Estimated by a model fitted to DFT

## P63/mmc Ti2AlC(0001) on F-43m GaSb(110)
estimated r²SCAN+rVV10 results
remark: this method failed a lab check: work of separation
work of separation: 2.8 J/m²

## film of hexagonal InGaO$_3$(0001) on orthorhombic BaAu$_2$P$_4$(011)
estimated r²SCAN+rVV10 results
work of separation: 1.27 J/m²

## film of orthorhombic Nb$_5$B$_6$(010) on α-Co$_2$Si(101)
estimated r²SCAN+rVV10 results
work of separation: 5.17 J/m²

## P4/mbm Nb3B2(100) on Immm Li2PdO2(011)
estimated r²SCAN+rVV10 results
remark: this method failed a lab check: work of separation
work of separation: 2.2 J/m²

## film of cubic YIr$_2$(110) on orthorhombic CaCl$_2$(010)
estimated r²SCAN+rVV10 results
remark: this method failed a lab check: work of separation
work of separation: 0.99 J/m²

## film of cubic LaSe(100) on thortveitite-type In$_2$Si$_2$O$_7$(110)
estimated r²SCAN+rVV10 results
remark: this method failed a lab check: work of separation
work of separation: 1.99 J/m²

## film of cubic InP(100) on cubic BaZrO$_3$(110)
estimated r²SCAN+rVV10 results
work of separation: 0.73 J/m²

## film of hexagonal GaN(11$\bar{2}$0) on rhombohedral CaCN$_2$(01$\bar{1}$2)
estimated r²SCAN+rVV10 results
work of separation: 0.8 J/m²